A fitted model's guesses for real and hypothetical materials:

- (10-11)-oriented rhombohedral In2MgSi2N6 surface (space group R-3m): ML-DFT-r2SCAN IP 4.84 eV
- (010)-oriented triclinic Pd2Cu2Zn4ThO12 surface (space group P1): ML-r2SCAN+rVV10 IP 5.78 eV
- (111)-oriented monoclinic ZrCr2ZnSe6 surface (space group P2/m): ML-r2SCAN+rVV10 IP 5.54 eV
- (2-1-11)-oriented trigonal Ni4FeO8 surface (space group P31): ML-r2SCAN+U IP 6.31 eV